Surrogate-model predictions

P63/mmc Zr(10-11) on P-3m1 Sb2Te(0001) by surrogate r2SCAN+rVV10 => ideal work of separation 2.5 J/m2
TiAl3-type NbGa₃ (101) on a hexagonal Pt₂Ge (11-21) substrate by surrogate r2SCAN+rVV10 => ideal work of separation 3.1 J/m2
Ta(110) on WO3(−101) (monoclinic tungsten trioxide structure) by surrogate r2SCAN+rVV10 (remark: this method failed a lab check: a work of adhesion's change between two substrates) => ideal work of separation 1.9 J/m2
body-centered cubic V (110) on a C49 ZrSi₂ (010) substrate by surrogate r2SCAN+rVV10 => ideal work of separation 5.1 J/m2
cubic Ti₂C (100) on a rhombohedral KPrS₂ (10-14) substrate by surrogate r2SCAN+rVV10 (remark: this method failed a lab check: work of separation) => ideal work of separation 1.1 J/m2
CaF2-type NiSi₂ (110) on a tetragonal LuPO₄ (100) substrate by surrogate r2SCAN+rVV10 (remark: this method failed a lab check: work of separation) => ideal work of separation 0.4 J/m2
orthorhombic Ru₅Si₃ (100) on a monoclinic Y₂SiO₅ (11-1) substrate by surrogate r2SCAN+rVV10 (remark: this method failed a lab check: work of separation) => ideal work of separation 1.7 J/m2
hexagonal TiB₂ (0001) on an orthorhombic Ir₂Si (001) substrate by surrogate r2SCAN+rVV10 => ideal work of separation 5.8 J/m2
Pm-3m CsPbCl3(100) on I41/a SrMoO4(001) by surrogate r2SCAN+rVV10 => ideal work of separation 0.6 J/m2
antifluorite Ir₂P (111) on a rhombohedral PdCoO₂ (01-12) substrate by surrogate r2SCAN+rVV10 => ideal work of separation 2.2 J/m2
trigonal TiS₂ (0001) on a trigonal CaSb₂O₆ (11-20) substrate by surrogate r2SCAN+rVV10 => ideal work of separation 0.3 J/m2
body-centered cubic Ta (110) on an orthorhombic Ag₃PS₄ (100) substrate by surrogate r2SCAN+rVV10 (remark: this method failed a lab check: work of separation) => ideal work of separation 2.9 J/m2